Surrogate-model predictions for materials that may not exist.

ML-r²SCAN run on NpPt₂Zr₂ in P4/nmm finished: unscreened plasma frequency = 3.0 eV
ML-r²SCAN run on Ni₄ZnGa₃ in Cmmm finished: unscreened plasma frequency = 6.3 eV
ML-r²SCAN run on La₂Rh₃Si in P2₁/c finished: unscreened plasma frequency = 2.4 eV
ML-r²SCAN run on YNiZn2 in Cmcm finished: unscreened plasma frequency = 4.4 eV
ML-r²SCAN run on Li₂TeGa in F4̄3m finished: unscreened plasma frequency = 4.9 eV
ML-r²SCAN run on MgGa₇ in Fm3̄m finished: unscreened plasma frequency = 9.8 eV
ML-r²SCAN run on La₂Pd₃GeSi₄ in P4̄m2 finished: unscreened plasma frequency = 4.0 eV
ML-r²SCAN run on TiNi₆Te in P4/mmm finished: unscreened plasma frequency = 2.9 eV